Surrogate-model predictions

When a Be_Al substitution paired with Sc at an Al site in wurtzite AlN is calculated with ML-HSE06, the defect-pair binding energy for Be_Al(-1) + Sc_Al(0) → Be_Al–Sc_Al(-1) is 0.1 eV. When the C_O substitutional defect as a nearest neighbour of the Na_i defect in θ-Al2O3 is calculated with ML-estimated HSE06, the charge-conserving binding energy for C_O(-1) + Na_i(+1) → C_O–Na_i(0) is 0.94 eV. When the nearest-neighbour configuration of I occupying one Te site and a single I atom replacing Te in zinc-blende CdTe is calculated with estimated HSE06, the binding energy (attraction positive) for I_Te(+1) + I_Te(+1) → I_Te–I_Te(+2) is -0.21 eV. We ran ML-estimated HSE06 on S at a site normally held by O next to Hf at a site normally held by Si in alpha-quartz SiO2 (P3221) (remark: shallow levels aren't counted) and found that its thermodynamic +1/0 level above the valence band is 2.15 eV. When an extra Fe atom between lattice sites and a single K interstitial on neighbouring sites in monoclinic HfO2 is calculated with ML-HSE06 (remark: shallow levels aren't counted), the +3/+2 ionization level above the VBM is 2.2 eV. When Cr migration by the interstitial mechanism in In2O3 (Ia-3) (bixbyite, charge +2) is calculated with ML-HSE06, the migration barrier is 1.03 eV. We ran ML-predicted HSE06 on one In atom in place of a host Cu atom with the C_i defect as its nearest neighbour in cuprite (Cu2O) and found that its energy released by the reaction In_Cu(0) + C_i(0) → In_Cu–C_i(0) is 0.76 eV. We ran ML-predicted HSE06 on Ti on the Zr sublattice with the Ag-on-Zr substitution as its nearest neighbour in monoclinic ZrO2 (P21/c) and found that its complex binding energy with E_F at the host's own trapped hole's level is 0.12 eV. We ran surrogate HSE06 on the Mg_Ge-V_Ge complex in germanium and found that its binding energy (positive if they attract) (Mg_Ge(-2) + v_Ge(0) + 2 h⁺ → Mg_Ge–v_Ge(0)) is 1.73 eV. We ran ML-estimated r2SCAN on Zr in interstitial configuration [+1] in GaP (zinc-blende) and found that its rate-limiting migration barrier is 1.92 eV. We ran ML-HSE06 on N interstitial with charge 0 in BAs (F-43m) (zinc-blende) and found that its energy barrier for diffusion (excluding formation) is 1.63 eV. We ran estimated HSE06 on an interstitial Be atom as a nearest neighbour of one S atom in place of a host Si atom in silicon and found that its binding energy of the complex formed via S_Si(+1) + Be_i(0) → S_Si–Be_i(+1) is 1.04 eV.